Machine-learning estimates, not calculations

## monoclinic gallia, complex formed by a native oxygen interstitial and a native gallium interstitial
surrogate HSE06 hybrid DFT results
binding energy of the complex (positive = bound) for Ga<sub>i</sub> (q = +3) + O<sub>i</sub> (q = 0) ⇌ (Ga<sub>i</sub>–O<sub>i</sub>) (q = +3): 0.46 eV